compound & symmetry & theory & shear modulus [GPa] \\
\hline
hexagonal protactinium hafnium nitride (PaHf3N4) & P63/mmc, hexagonal & ML-r2SCAN & 159 \\
orthorhombic lanthanum gallium nitride (La7Ga3N2) & Cmmm, orthorhombic & ML-PBEsol & 31.8 \\
rhombohedral V12Zn3P3C2N4 & R-3m, rhombohedral & ML-r2SCAN & 123 \\
triclinic Rb8Mo3O12(AsO4) & P-1, triclinic & ML-r2SCAN+U & 11.1 \\